Neural-network predictions for possibly hypothetical materials.

With ML-HSE06 + SOC, we obtain for the interface of CdMgTe (62.5% Cd) with InSb, pseudomorphic on In0.8125Ga0.1875Sb(001) a predicted band gap of InSb of 0.099 eV.